Predictions of a model fitted to DFT (not simulated directly):

Compound & Symmetry & Functional & Bulk modulus [GPa] \\
\hline
RbCs$_{2}$AsTe$_{3}$ & C2/c, #15 & ML-r2SCAN+rVV10 & 13 \\
Cu$_{4}$Ga$_{2}$Zr$_{2}$MgO$_{10}$ & Imma, #74 & ML-r2SCAN meta-GGA & 156 \\
As6Ge2SeS3 & C2/m & ML-r2SCAN+rVV10 & 29 \\
Ge$_{5}$Pb$_{2}$B$_{8}$ & R$\bar{3}$m, #166 & ML-r2SCAN meta-GGA & 88 \\
MgIn2GeN4 & I-42m & ML-r2SCAN meta-GGA & 150 \\
Co$_{2}$V$_{2}$Mn$_{3}$B$_{7}$ & P$\bar{3}$m1, #164 & ML-r2SCAN meta-GGA & 241 \\
EuLa$_{3}$O & Pm$\bar{3}$m, #221 & ML-r2SCAN+rVV10 & 46 \\
CrFe$_{4}$SiGePt & F$\bar{4}$3m, #216 & ML-r2SCAN meta-GGA & 166 \\